Machine-learning estimates, not calculations

formula & method & remark & work of separation [J/m²] \\
\hline
Y(0001) on Si-ended La2SiO5(010) (X1 oxyorthosilicate structure) & ML-predicted r2SCAN+rVV10 & this method failed a lab check: a work of adhesion's change between two substrates & 1.4 \\
Cr$_{2}$AlC(0001) covered by Ta$_{2}$Ni(211) & ML-predicted r2SCAN+rVV10 & - & 5.5 \\